Surrogate-model predictions

When the orthorhombic Ca2SiO4 (100)/tetragonal BaTiO3 (110) interface is calculated with surrogate r2SCAN+rVV10, the work of separation is 1.1 J/m². We ran surrogate r2SCAN+rVV10 on the spinel ZnCr2O4 (100)/orthorhombic Pb2OClF (010) interface and found that its work of separation is 1 J/m².